Approximate values from a learned model for known or invented materials (not first-principles results)

ML-r2SCAN with HSE06 band edges run on VB2 on CdZnTe2(110) (remark: this method failed a lab check) finished: barrier height ΦBp = 1.00 eV